* amorphous Al72Ge11Y11Mo6 oxide: ML-DFT (r2SCAN) (remark: a learned potential made the glass) total dielectric constant (electronic + ionic) 10.2
* amorphous Ag$_{34}$In$_{20}$Se$_{46}$ (at.%): ML-DFT (r2SCAN) (remark: a learned potential made the glass) total dielectric constant (electronic + ionic) 19.8
* amorphous Nb65La35 oxide: ML-DFT (r2SCAN) (remark: a learned potential made the glass) total dielectric constant (electronic + ionic) 22.6
* amorphous (Al$_{2}$O$_{3}$)$_{0.421}$(SiO$_{2}$)$_{0.496}$(P$_{2}$O$_{5}$)$_{0.083}$: ML-DFT (r2SCAN) (remark: a learned potential made the glass) total dielectric constant (electronic + ionic) 5.76
* amorphous (Ta$_{2}$O$_{5}$)$_{0.361}$(TiO$_{2}$)$_{0.496}$(Bi$_{2}$O$_{3}$)$_{0.143}$: ML-DFT (r2SCAN) (remark: a learned potential made the glass) total dielectric constant (electronic + ionic) 24.5
* amorphous Zr83Mo17 oxynitride with 44% N: ML-DFT (r2SCAN) (remark: a learned potential made the glass) total dielectric constant (electronic + ionic) 28.4
* amorphous Si$_{0.52}$Zr$_{0.48}$O$_{0.878}$N$_{0.748}$: ML-DFT (r2SCAN) (remark: a learned potential made the glass) total dielectric constant (electronic + ionic) 15.5
* amorphous Al$_{74}$N$_{26}$ (at.%, density 2.305 g/cm³): ML-DFT (r2SCAN) (remark: a learned potential made the glass) total dielectric constant (electronic + ionic) 13.4
* amorphous Si78B14Al8 oxynitride with 72% N: ML-DFT (r2SCAN) (remark: a learned potential made the glass) total dielectric constant (electronic + ionic) 7.25
* amorphous Ge$_{23}$Te$_{63}$Se$_{14}$ (at.%): ML-DFT (r2SCAN) (remark: a learned potential made the glass) total dielectric constant (electronic + ionic) 22.9
* amorphous Ta36Zr33Si31 oxide: ML-DFT (r2SCAN) (remark: a learned potential made the glass) total dielectric constant (electronic + ionic) 12.9
* amorphous Si$_{32}$As$_{41}$Se$_{27}$ (at.%): ML-DFT (r2SCAN) (remark: a learned potential made the glass) total dielectric constant (electronic + ionic) 9.6
* amorphous (SnO$_{2}$)$_{0.534}$(PbO)$_{0.419}$(Nb$_{2}$O$_{5}$)$_{0.047}$: ML-DFT (r2SCAN) (remark: a learned potential made the glass) total dielectric constant (electronic + ionic) 18.4
* amorphous Zn57In17Si15Ga11 oxide: ML-DFT (r2SCAN) (remark: a learned potential made the glass) total dielectric constant (electronic + ionic) 11.7
* amorphous Si24S46Te30: ML-DFT (r2SCAN) (remark: a learned potential made the glass) total dielectric constant (electronic + ionic) 8.4
* amorphous Sc58B26Ni16 oxide: ML-DFT (r2SCAN) (remark: a learned potential made the glass) total dielectric constant (electronic + ionic) 14.2
* amorphous Y$_{0.94}$Si$_{0.06}$O$_{0.733}$N$_{0.531}$: ML-DFT (r2SCAN) (remark: a learned potential made the glass) total dielectric constant (electronic + ionic) 20.4
* amorphous Hf$_{0.53}$Ti$_{0.3}$Al$_{0.17}$O$_{1.694}$N$_{0.147}$: ML-DFT (r2SCAN) (remark: a learned potential made the glass) total dielectric constant (electronic + ionic) 20.7
* amorphous (HfO$_{2}$)$_{0.8}$(SiO$_{2}$)$_{0.147}$(Lu$_{2}$O$_{3}$)$_{0.053}$: ML-DFT (r2SCAN) (remark: a learned potential made the glass) total dielectric constant (electronic + ionic) 16.0
* amorphous (ZnO)$_{0.478}$(Ga$_{2}$O$_{3}$)$_{0.111}$(SnO$_{2}$)$_{0.222}$(SiO$_{2}$)$_{0.189}$: ML-DFT (r2SCAN) (remark: a learned potential made the glass) total dielectric constant (electronic + ionic) 11.4
* amorphous Ge$_{33}$Te$_{63}$S$_{4}$ (at.%): ML-DFT (r2SCAN) (remark: a learned potential made the glass) total dielectric constant (electronic + ionic) 26.4
* amorphous (CaO)$_{0.66}$(TiO$_{2}$)$_{0.34}$: ML-DFT (r2SCAN) (remark: a learned potential made the glass) total dielectric constant (electronic + ionic) 15.7
* amorphous La$_{0.63}$Si$_{0.37}$O$_{1.268}$N$_{0.278}$: ML-DFT (r2SCAN) (remark: a learned potential made the glass) total dielectric constant (electronic + ionic) 19.3
* amorphous (B$_{2}$O$_{3}$)$_{0.905}$(BaO)$_{0.095}$: ML-DFT (r2SCAN) (remark: a learned potential made the glass) total dielectric constant (electronic + ionic) 4.33